# Surrogate-model predictions for real and hypothetical materials

Lu4GeAs3 (space group Pm-3m) | ML-r2SCAN | interband ε2 (0.75 eV) 18.3
La3Mg5 (space group Cmmm, no. 65) | ML-r2SCAN | interband ε2 (0.75 eV) 48.1
Ca4Mg2Si4Ge2Ru (space group R3m, no. 160) | ML-r2SCAN+rVV10 | interband ε2 (0.75 eV) 14.3
MgAl4Zn2Sn (space group P4/mmm, no. 123) | ML-r2SCAN | interband ε2 (0.75 eV) 82
LuZr2TiO (space group P4/mmm, no. 123) | ML-r2SCAN | interband ε2 (0.75 eV) 41.3
LaMn4V2Si2N3 (space group P4/mmm, no. 123) | ML-r2SCAN | interband ε2 (0.75 eV) 32.8
BaY2Zr6N9 (space group Cccm, no. 66) | ML-r2SCAN | interband ε2 (0.75 eV) 23.6
VNi4Y (space group F-43m, no. 216) | ML-r2SCAN | interband ε2 (0.75 eV) 72
Sc2VZn (space group P4/mmm, no. 123) | ML-r2SCAN | interband ε2 (0.75 eV) 27.8
YSi3 (space group Cmcm, no. 63) | ML-r2SCAN | interband ε2 (0.75 eV) 37.8
TaIr2Ge2 (space group Pnnm, no. 58) | ML-r2SCAN | interband ε2 (0.75 eV) 14.7
MnPd7 (space group Fm-3m, no. 225) | ML-r2SCAN | interband ε2 (0.75 eV) 50.5
Zr3RhNi2ZnAl2 (space group Amm2) | ML-r2SCAN | interband ε2 (0.75 eV) 38.2
CaMg4Sb2 (space group P42/mnm) | ML-r2SCAN | interband ε2 (0.75 eV) 20.9
Nb2WAu (space group Cmmm, no. 65) | ML-r2SCAN | interband ε2 (0.75 eV) 56
Ca2Pt3Ga4Ge (space group P-4m2, no. 115) | ML-r2SCAN | interband ε2 (0.75 eV) 52